Q: What does ML-r2SCAN+rVV10 give for the (20-1) surface of Rb3Y2ScS6 [C2/m]?
A: The ionization energy is 4.24 eV.

Task: estimate the ML-DFT-r2SCAN result for a (130)-oriented La1 Nb1 O8 W2 surface [Cmce].
Answer: ionization energy 4.31 eV

Q: What does ML-r2SCAN+rVV10 give for the (01-11) surface of LuCl2 [P-3m1]?
A: The ionization energy is 3.79 eV.

Task: estimate the ML-DFT-r2SCAN result for a (0001)-oriented O11 Si2 Ta6 surface [P-3m1].
Answer: ionization energy 5.35 eV

Task: estimate the ML-DFT-r2SCAN result for a (100)-oriented Cd1 Ge1 Na2 O4 surface [I-4].
Answer: ionization energy 5.90 eV

Task: estimate the ML-r2SCAN+D4 result for a (223)-oriented Br10 H5 I3 Lu6 surface [C2].
Answer: ionization energy 6.50 eV

Task: estimate the ML-DFT-r2SCAN result for the (10-17) surface of TiSi15S32 [R-3m].
Answer: ionization energy 5.99 eV

Task: estimate the ML-r2SCAN+rVV10 result for the (1-10) surface of C18H14CuN8 [P-1].
Answer: ionization energy 5.80 eV

Task: estimate the ML-r2SCAN+U result for the (102) surface of SrGa2GeSiO8 [P-1].
Answer: ionization energy 6.91 eV

Task: estimate the ML-DFT-r2SCAN result for a (021)-oriented Cu2 S1 surface [Cmcm].
Answer: ionization energy 4.81 eV

Q: What does ML-r2SCAN+rVV10 give for a (021)-oriented Cr1 P2 Rb1 S5 Se2 surface [C2]?
A: The ionization energy is 5.43 eV.

Task: estimate the ML-DFT-r2SCAN result for a (110)-oriented chalcopyrite AgAlTe2 surface.
Answer: ionization energy 5.57 eV

Q: What does ML-r2SCAN+rVV10 give for a (100)-oriented IrC6P2H18Cl4 surface [P2_1/c]?
A: The ionization energy is 5.10 eV.

Q: What does ML-r2SCAN+rVV10 give for a (010)-oriented O3 Pt1 S1 surface [Aem2]?
A: The ionization energy is 6.20 eV.

Task: estimate the ML-DFT-r2SCAN result for a (001)-oriented Cu3 S3 Tl1 Zn1 surface [Pmm2].
Answer: ionization energy 3.66 eV

Q: What does ML-r2SCAN+rVV10 give for a (001)-oriented Ca1 Mg1 Se2 surface [P4/nmm]?
A: The ionization energy is 5.32 eV.